Surrogate-model predictions

* Nb(100)/VTc(110): estimated r2SCAN+rVV10 work of separation 4.54 J/m^2
* PdCu<sub>3</sub>(100)/Hf<sub>5</sub>Te<sub>4</sub>(100): estimated r2SCAN+rVV10 work of separation 1.66 J/m^2
* Ir(001) in contact with Hf-terminated HfB<sub>2</sub>(0001): estimated r2SCAN+rVV10 (remark: this method has passed no lab check, and failed one on pairs that react) work of separation 7.08 J/m^2
* NbTe<sub>2</sub>(20-1)/Sb<sub>2</sub>Te<sub>2</sub>Se(0001): estimated r2SCAN+rVV10 (remark: this method failed a lab check: work of separation) work of separation 0.28 J/m^2
* TiIr<sub>3</sub>(100)/ZrGeTe<sub>4</sub>(010): estimated r2SCAN+rVV10 (remark: this method failed a lab check: work of separation) work of separation 2.46 J/m^2
* NbIr<sub>3</sub>(100)/LaZn(100): estimated r2SCAN+rVV10 work of separation 4.55 J/m^2
* Y<sub>3</sub>Ge<sub>5</sub>(011)/δ-NbN(100): estimated r2SCAN+rVV10 work of separation 1.57 J/m^2
* Ir<sub>3</sub>Ge<sub>7</sub>(110)/KTbS<sub>2</sub>(10-14): estimated r2SCAN+rVV10 (remark: this method failed a lab check: work of separation) work of separation 0.89 J/m^2
* Cmcm TaB(001) on C2 Ni5Ge3(110): estimated r2SCAN+rVV10 work of separation 4.31 J/m^2
* P21/m NbSe3(001) on Pnma NiGe(011): estimated r2SCAN+rVV10 work of separation 0.87 J/m^2
* Pb(100)/TmMg(100): estimated r2SCAN+rVV10 work of separation 2.03 J/m^2
* Pbam Y4C5(010) on P63/mmc Ru(10-10): estimated r2SCAN+rVV10 work of separation 3.93 J/m^2
* Pt<sub>2</sub>Si(100)/AgAlS<sub>2</sub>(101): estimated r2SCAN+rVV10 (remark: this method failed a lab check: work of separation) work of separation 1.31 J/m^2
* triclinic HfZrO<sub>4</sub>(001) [baddeleyite (001)]/SrCO<sub>3</sub>(101): estimated r2SCAN+rVV10 work of separation 1.02 J/m^2
* P6/mmm ScB2(10-11) on Fm-3m Ir(110): estimated r2SCAN+rVV10 work of separation 4.79 J/m^2
* Tc(10-10)/Ti<sub>2</sub>N(111): estimated r2SCAN+rVV10 work of separation 4.82 J/m^2
* YCo<sub>5</sub>(10-10)/MoO<sub>3</sub>(100): estimated r2SCAN+rVV10 (remark: this method failed a lab check: work of separation) work of separation 3.15 J/m^2
* P63/mmc PdTe(10-10) on Fm-3m Na2Te(110): estimated r2SCAN+rVV10 (remark: this method failed a lab check: work of separation) work of separation 0.37 J/m^2
* CuPd(110) on VSi2(11−21) (C40 structure): estimated r2SCAN+rVV10 (remark: this method has passed no lab check, and failed one on pairs that react) work of separation 3.52 J/m^2
* SrTl(110)/Ca<sub>3</sub>SnO(110): estimated r2SCAN+rVV10 (remark: this method failed a lab check: work of separation) work of separation 0.8 J/m^2
* PtSe<sub>2</sub>(0001)/Ni<sub>3</sub>P(100): estimated r2SCAN+rVV10 work of separation 1.37 J/m^2
* HfSe<sub>2</sub>(0001)/K<sub>2</sub>Se<sub>3</sub>(110): estimated r2SCAN+rVV10 work of separation 0.26 J/m^2
* LaZn(110)/δ-NbN(100): estimated r2SCAN+rVV10 work of separation 2.12 J/m^2
* Pb(111) in contact with NbC(001): estimated r2SCAN+rVV10 (remark: this method has passed no lab check, and failed one on pairs that react) work of separation 0.95 J/m^2